Learned estimates of DFT results (not simulated directly):

When a film of Nb$_{4}$O$_{5}$(101) on Li$_{3}$P(10$\bar{1}$1) is calculated with ML-r²SCAN+rVV10 (remark: this method failed a lab check), the interfacial work of separation is 1.58 J/m^2.

When P3221 SiO2(10-11) on I-42d ZnSnAs2(110), fit 2 is calculated with ML-r²SCAN+rVV10 (remark: this method failed a lab check), the interfacial work of separation is 1.49 J/m^2.

We ran ML-r²SCAN+rVV10 on a film of HfC(100) on t-HfO$_{2}$(100) (remark: this method failed a lab check) and found that its interfacial work of separation is 1.64 J/m^2.

When a film of Li$_{3}$NbO$_{4}$(110) on cubic LaAlO$_{3}$(110) is calculated with ML-r²SCAN+rVV10 (remark: this method failed a lab check), the interfacial work of separation is 1.09 J/m^2.

We ran ML-r²SCAN+rVV10 on a film of Ti$_{2}$AlC(0001) on Zr$_{2}$Ni(101) (remark: this method failed a lab check) and found that its interfacial work of separation is 3.74 J/m^2.

We ran ML-r²SCAN+rVV10 on a film of Ca(111) on CuGaSe$_{2}$(110) (remark: this method failed a lab check) and found that its interfacial work of separation is 1.92 J/m^2.

When a film of KF(100) on Cr(100) is calculated with ML-r²SCAN+rVV10 (remark: this method failed a lab check), the interfacial work of separation is 0.70 J/m^2.

When a film of LiI(100) on Sr$_{2}$Nb$_{2}$O$_{7}$(010) is calculated with ML-r²SCAN+rVV10 (remark: this method failed a lab check), the interfacial work of separation is 0.59 J/m^2.

When a film of RuO$_{2}$(100) on YbHg(110) is calculated with ML-r²SCAN+rVV10 (remark: this method failed a lab check), the interfacial work of separation is 3.33 J/m^2.

We ran ML-r²SCAN+rVV10 on a film of ZnTe(110) on Ca$_{2}$Nb$_{2}$O$_{7}$(110) (remark: this method failed a lab check) and found that its interfacial work of separation is 0.36 J/m^2.

When a film of cubic NbN(100) on BaSb$_{2}$O$_{6}$(10$\bar{1}$1) is calculated with ML-r²SCAN+rVV10 (remark: this method failed a lab check), the interfacial work of separation is 2.06 J/m^2.

When a film of Gd$_{2}$BiO$_{2}$(103) on Lu$_{2}$Sn$_{2}$O$_{7}$(110) is calculated with ML-r²SCAN+rVV10 (remark: this method failed a lab check), the interfacial work of separation is 1.47 J/m^2.